Learned estimates of DFT results for real and hypothetical materials (not first-principles results):

ordered Mg0.5Hg0.25Cd0.25Te in Pmm2, no. 25 (temperature: 300) was studied in ML-r2SCAN, where its isotope-pure κph at T = 300 K, averaged over directions (BTE, r2SCAN) equals 1.74 W/m·K. Within ML-r2SCAN+rVV10, Ce2 K2 S5 in Cmce, no. 64 (calculated at 300 K) is found to have an isotope-pure lattice thermal conductivity (LTC) of 1.55 W/m·K. Within ML-r2SCAN, Ca3 Ga1 Li3 P4 in P6_3mc, no. 186 (calculated at 300 K) is found to have an isotope-pure lattice thermal conductivity (LTC) of 2.60 W/m·K. InO(OH) in Pmn21 was studied in ML-r2SCAN, where its isotope-pure κph at T = 300 K, averaged over directions (BTE, r2SCAN) equals 18.4 W/m·K.